Machine-learning estimates (not first-principles results):

With ML-r2SCAN+rVV10 with HSE06 band edges, we obtain for cubic Mg2Ge(110)/cubic Th3P4(110) a VBM of Mg2Ge relative to Th3P4 of 0.55 eV.
With ML-r2SCAN+rVV10, we obtain for rhombohedral AgScO2(01-12) covered by body-centered cubic Na(100) (remark: this method failed a lab check) a work of separation W_sep of 0.80 J/m^2.
Calculations on Sb vacancy (Vac(Sb)) diffusion in cesium indium antimonide Cs3In2Sb2 (space group Immm) (path: the easiest) with ML-r2SCAN+rVV10 on a learned potential's paths yield a migration barrier Em of 0.93 eV.
With ML-r2SCAN, we obtain for a neutral Ca vacancy defect (Vac(Ca)) in intermetallic Ca2YAg3 (space group P63/mmc) (μ_Ca at the Ca-rich limit) a defect formation energy of 1.55 eV.
With ML-r2SCAN, we obtain for Sr2TiSiO6 (space group Fm-3m) a modulus of rigidity of 141 GPa.
Calculations on La3In on InP(001) with ML-r2SCAN yield an areal energy density of the interface of -2.36 J/m^2.
With ML-r2SCAN, we obtain for the scandium cobalt boride Sc3CoB7 (space group Cmcm) an ωp of 2.45 eV.
Calculations on a solid solution of thallium in platinum at a temperature of 500 K with ML-r2SCAN yield a GB segregation free energy of -0.47 eV.
With ML-r2SCAN+rVV10, we obtain for Te49S42Sb5Ge4 glass (remark: a learned potential made the glass) a ΔE_form of 0.06 eV per atom.
Calculations on WNi9Zn2 (space group I4/mmm) with ML-r2SCAN yield an estimated electronic band gap of 0.00 eV.
Calculations on Pd(111) on MgF2(101) (rutile structure) with ML-r2SCAN+rVV10 with HSE06 band edges yield a ΦBn of 3.94 eV.
With ML-r2SCAN, we obtain for a neutral N vacancy defect (Vac(N)) in cobalt hafnium nitride CoHf4N6 (space group Cmcm) (μ_N at the N-rich limit) a defect formation energy of 2.11 eV.
Calculations on SiO2-B2O3-TeO2 glass (molar ratio 73.6:9.9:16.5) with ML-r2SCAN+rVV10 (remark: a learned potential made the glass) yield a density ρ of 2.75 g/cm^3.
Calculations on the cadmium magnesium telluride CdMgTe2 (space group P-4m2) with ML-r2SCAN+rVV10 (remark: without LO-TO splitting) yield a highest-frequency Γ mode without LO–TO splitting of 260 1/cm.
With ML-r2SCAN+rVV10, we obtain for the LiCl(110) (rock salt type)/Pt(001) interface (remark: this method failed a lab check) a work of separation W_sep of 0.77 J/m^2.
Calculations on Al3AsP2 (space group Cmc21) with ML-r2SCAN yield a mh* of 0.67 m_0.